Machine-learning estimates, not calculations

With ML-estimated r2SCAN+rVV10, we obtain for I4/mcm CuAl2(211) on Cmcm TiSi2(001) a work of separation of 2.4 J/m^2. With ML-estimated r2SCAN+rVV10, we obtain for a Xe(100) (Fm-3m)/SnO2(100) (P4_2/mnm) stack a work of separation of 0.2 J/m^2. Calculations on a SiC2N4(110) (Pn-3m)/SiGe(110) (F-43m) stack with ML-estimated r2SCAN+rVV10 yield a work of separation of 0.9 J/m^2. Calculations on an Al(110) (Fm-3m)/CsBr(100) (Pm-3m) stack with ML-estimated r2SCAN+rVV10 (remark: this method failed a lab check: work of separation) yield a work of separation of 0.3 J/m^2. With ML-estimated r2SCAN+rVV10, we obtain for a HfIr3(111) (Pm-3m)/SiO2(101) (P4_12_12) stack (remark: this method failed a lab check: work of separation) a work of separation of 2.8 J/m^2. With ML-estimated r2SCAN+rVV10, we obtain for a Pd4Se(110) (P-42_1c)/NiO(100) (Fm-3m) stack (remark: this method failed a lab check: work of separation) a work of separation of 1.7 J/m^2. With ML-estimated r2SCAN+rVV10, we obtain for a NaInS2(10-14) (R-3m)/BeAl2O4(100) (Pnma) stack a work of separation of 0.9 J/m^2. Calculations on a Cu2ZnSiS4(010) (Pmn2_1)/Si3N4(10-10) (P6_3/m) stack with ML-estimated r2SCAN+rVV10 yield a work of separation of 1.2 J/m^2.